Estimates from a network trained on simulations for known or invented materials (not calculations):

With ML-HSE, we obtain for Sc2Hf5O13 (scandium hafnium oxide) [R3, No. 146] an electronic permittivity of 4.31.
With ML-r²SCAN, we obtain for TiVO4 (titanium vanadium oxide) [P21/c, No. 14] an electronic permittivity by r2SCAN of 8.3.
Calculations on BiCrTeO6 [P-31c] with ML-r2SCAN+U and HSE06 yield an electronic permittivity of 4.68.
Calculations on K4Y3BiO8 (potassium yttrium bismuth oxide) [Pmmm, No. 47] with ML-r²SCAN yield an electronic permittivity by r2SCAN of 3.79.
With ML-HSE, we obtain for Li6Ba2Mg2Ti6O19 [R-3, No. 148] an electronic permittivity of 3.99.
With ML-r²SCAN, we obtain for ScInS2 (scandium indium sulfide) [R-3m, No. 166] an electronic permittivity of 9.4.
Calculations on MgCa2WN4 [Pbca] with ML-r²SCAN yield an electronic permittivity by r2SCAN of 4.86.
Calculations on PuCuO3 (plutonium copper oxide) [Pnma, No. 62] with ML-HSE yield an electronic permittivity of 5.58.
With ML-HSE, we obtain for ZnCdTeS [R3m, No. 160] an electronic permittivity of 6.31.
Calculations on CaTe [P63mc] with ML-r2SCAN and r2SCAN+rVV10 yield an electronic permittivity of 4.02.
Calculations on Ag2CdSiTe4 [I-4] with ML-r²SCAN yield an electronic permittivity by r2SCAN of 9.0.
With ML-HSE, we obtain for Sr2WO4 (strontium tungsten oxide) [C2/c, No. 15] an electronic permittivity of 4.98.
With ML-HSE06, on the structure from r2SCAN+U, we obtain for FeTaO4 (iron tantalum oxide) [P-3m1, No. 164] an electronic permittivity of 4.25.
Calculations on Cs2SnI6 (cesium tin iodide) [Cm, No. 8] with ML-HSE yield an electronic permittivity of 4.23.
Calculations on LiPuAlClF7 [C2/m, No. 12] with ML-HSE yield an electronic permittivity of 2.45.
Calculations on K2PaF6 (potassium protactinium fluoride) [Pmn21, No. 31] with ML-r²SCAN yield an electronic permittivity of 2.31.
With ML-r²SCAN, we obtain for Li3GaSb2 (lithium gallium antimonide) [Cmce, No. 64] an electronic permittivity by r2SCAN of 12.0.
With ML-r²SCAN, we obtain for Na12Y3ScI16Br8 [C2/c] an electronic permittivity by r2SCAN of 3.31.
Calculations on Mg3Cr3SnPt2O18 [P-1, No. 2] with ML-r2SCAN+U and HSE06 yield an electronic permittivity of 4.70.
With ML-r2SCAN and r2SCAN+rVV10, we obtain for MgLaAlTeSe3 [P21, No. 4] an electronic permittivity of 6.34.
Calculations on Cd2ZnTe3 (cadmium zinc telluride) [Cc, No. 9] with ML-r2SCAN and r2SCAN+rVV10 yield an electronic permittivity of 7.62.
Calculations on ZnPtBr6 (zinc platinum bromide) [P-1, No. 2] with ML-HSE yield an electronic permittivity of 4.73.
With ML-r²SCAN, we obtain for Bi2GaAsTe6 [Pc, No. 7] an electronic permittivity by r2SCAN of 17.9.
With ML-r²SCAN, we obtain for Rb3AgHg2Cl8 (rubidium silver mercury chloride) [P63mc, No. 186] an electronic permittivity of 3.07.
With ML-PBEsol+U, we obtain for Ce2O2Se [P-3m1, No. 164] an electronic permittivity of 6.13.
Calculations on Ca3ZnH4I3ClO4 [P-1] with ML-r2SCAN and r2SCAN+rVV10 yield an electronic permittivity of 3.22.
Calculations on MgGa2Se4 (magnesium gallium selenide) [P-1, No. 2] with ML-r2SCANh yield an electronic permittivity of 5.86.
Calculations on BaIn2Te4 (barium indium telluride) [I-4, No. 82] with ML-r²SCAN yield an electronic permittivity by r2SCAN of 7.54.
With ML-HSE, we obtain for Sr3Mo2O9 (strontium molybdenum oxide) [C2/c, No. 15] an electronic permittivity of 4.33.
With ML-HSE, we obtain for Y2AsCoO6 [P21/c, No. 14] an electronic permittivity of 4.34.
Calculations on anti-Ruddlesden-Popper Na4OI2 with ML-r²SCAN yield an electronic permittivity by r2SCAN of 3.16.
With ML-HSE06, on the structure from r2SCAN+U, we obtain for Na5Ni3Sb2O10 [P1, No. 1] an electronic permittivity in HSE06 of 3.56.